Surrogate-model predictions

Compound & Theory & Work of separation [J/m²] \\
\hline
CsCl-type VTc (111) on L12 PaIr$_3$ (111) & ML-predicted r2SCAN+rVV10 & 4.53 \\